ZrSc2In2 in I4/mmm, neutral In vacancy, In-rich
functional: ML-DFT-r2SCAN
formation energy: 2.19 eV

amorphous Ge0.22Si0.19As0.17Te0.42
functional: an ML model of a learned potential
density: 4.70 g/cm³

Y3Sb3Pd4Se2 in C2/m
functional: ML-r2SCAN+rVV10
bulk modulus: 95 GPa

In2SrO4 in P21/m, point defect V_O
functional: ML-DFT-HSE06
remark: further charges may be stable
transition level above valence band (+1/0): 2.83 eV

CuPd (110)–Bi2O3 (−101) interface
functional: ML-r2SCAN+rVV10 with HSE06 band edges
electron barrier: 1.74 eV

Nb2Ca2O7 in Imma, Ca vacancy hopping, ion charge: 2, path: the easiest
functional: ML-HSE06 on a learned potential's paths
migration barrier: 1.54 eV

orthorhombic Cu3Sn (001)/tetragonal SnF4 (001)
functional: ML-r2SCAN+rVV10 with HSE06 band edges
remark: this method failed a lab check
electron barrier: -0.01 eV

RuCaGe3 (100) in Pm-3n
functional: ML-RPBE
adsorption energy of C by RPBE: 3.05 eV

Li3Cs2F5 in Cc
functional: ML-r2SCAN+rVV10
electron effective mass: 0.56 m_e

Sc2Se3 in C2/m, point defect Zn_Sc
functional: ML-DFT-HSE06
remark: further charges may be stable
transition level above valence band (+1/0): 0.01 eV

BL Bi2Se3
functional: ML-r2SCAN+rVV10
remark: this method failed a lab check
work of separation: 0.287 J/m²

BaGeWO6 in P312
functional: ML-DFT-r2SCAN
hole mass: 2.58 m_e

Cu4Mg2Si3O12 in P42/mcm
functional: ML-r2SCAN+U
hole mass: 8.2 m_e

Co5Mo4Au in P3m1
functional: ML-DFT-r2SCAN
shear modulus: 81 GPa

InAu in Cmcm, neutral point defect V_Au, Au-rich
functional: ML-DFT-r2SCAN
formation energy: 0.67 eV

BaLiBO3 (100) in P21/c
functional: ML-DFT-r2SCAN
ionization potential: 4.99 eV

monolayer MoSSe (Se side down) on RuAl(110)
functional: ML-r2SCAN+rVV10 with HSE06 band edges
remark: this method failed a lab check
electron barrier: 0.92 eV

ML PbI2 contacted by Ru (10-10)
functional: ML-r2SCAN+rVV10 with HSE06 band edges
remark: this method failed a lab check
electron barrier: 0.20 eV

Pt3SiCu2 in Pmmm, (001) surface
functional: ML-DFT-r2SCAN
work function: 4.89 eV

Pd(001) on SnO2(100) (rutile structure)
functional: ML-r2SCAN+rVV10
remark: this method failed a lab check
work of separation: 1.45 J/m²

P-4m2 AlInP2(100) [zincblende (110)] on R3m InGaZnO4(11-20)
functional: ML-r2SCAN+rVV10 with HSE06 band edges
valence offset (film less substrate): 2.16 eV

HfAs3O9 in Cc
functional: ML-r2SCAN+U and HSE06
static dielectric constant: 8.0

Na4Ac2Y3InSe9S in P-1
functional: ML-r2SCAN+rVV10
formation energy: -1.89 eV/atom

Ba3Hf electrode on amorphous SiO2
functional: ML-DFT-r2SCAN
remark: a learned potential made the glass
unrelaxed work of separation: 2.95 J/m²